Compound & Space group & Method & Reflectivity for light of wavelength 633 nm [%] \\
\hline
GeGa11H & P1 & ML-r²SCAN & 77.0 \\
Ca$_{9}$LaZnNi$_{14}$P$_{14}$ & I4/mmm, #139 & ML-r²SCAN & 42.9 \\
BaPd$_{2}$InSn & P4/nmm, #129 & ML-r²SCAN & 68.0 \\
Eu$_{2}$Mo$_{2}$O$_{7}$ pyrochlore & - & ML-r²SCAN & 13.6 \\